Surrogate-model predictions

orthorhombic BaBr2(100)/cubic KBr(100) stack by ML-estimated r²SCAN+rVV10 => work of separation W_sep 0.24 J/m2
hexagonal Cd(10-11)/cubic TbHg(100) stack by ML-estimated r²SCAN+rVV10 => work of separation W_sep 2.21 J/m2
Pm-3m TmAu(111) on Pnma GeS(100) by ML-estimated r²SCAN+rVV10 (remark: this method failed a lab check: work of separation) => work of separation W_sep 1.93 J/m2
cubic BaMoO3(110)/trigonal Ti2O(01-11) stack by ML-estimated r²SCAN+rVV10 => work of separation W_sep 2.33 J/m2
cubic SrO(100)/cubic ZrO2(111) stack by ML-estimated r²SCAN+rVV10 => work of separation W_sep 0.48 J/m2
L10 MnPt(101)/hexagonal Tb(10-10) stack by ML-estimated r²SCAN+rVV10 => work of separation W_sep 3.56 J/m2
trigonal Sc2C(0001)/tetragonal NbAs(001) stack by ML-estimated r²SCAN+rVV10 => work of separation W_sep 3.01 J/m2
anti-ThCr2Si2-type Gd2BiO2(103)/L10 MnPt(101) stack by ML-estimated r²SCAN+rVV10 => work of separation W_sep 1.89 J/m2
hexagonal Zr(0001)/L12 VRh3(100) stack by ML-estimated r²SCAN+rVV10 => work of separation W_sep 5.34 J/m2
monoclinic Ir4Si5(001)/orthorhombic YGe(111) stack by ML-estimated r²SCAN+rVV10 => work of separation W_sep 2.45 J/m2
Pt3Sn(111) deposited on tugarinovite-type WO2(111) by ML-estimated r²SCAN+rVV10 (remark: this method has passed no lab check, and failed one on pairs that react) => work of separation W_sep 1.83 J/m2
α-Al(111)/CsCl-type PrCd(111) stack by ML-estimated r²SCAN+rVV10 => work of separation W_sep 1.97 J/m2
α-Ga(100)/orthorhombic Fe3C(010) stack by ML-estimated r²SCAN+rVV10 => work of separation W_sep 3.16 J/m2
P4/mmm FeNi(001) on Pnma ZrGe(110) by ML-estimated r²SCAN+rVV10 => work of separation W_sep 3.04 J/m2
hexagonal ScB2(10-11)/cubic RbCl(100) stack by ML-estimated r²SCAN+rVV10 (remark: this method failed a lab check: work of separation) => work of separation W_sep 0.64 J/m2
I4/mmm Sr3Ti2O7(001) on P4/nmm SmSF(001) by ML-estimated r²SCAN+rVV10 => work of separation W_sep 0.92 J/m2